Surrogate-model predictions

Task: estimate the ML-predicted r2SCAN+rVV10 result for P63/mmc V2GaC(0001) on I4/mcm Nb5Si3(101).
Answer: work of separation 4.94 J m-2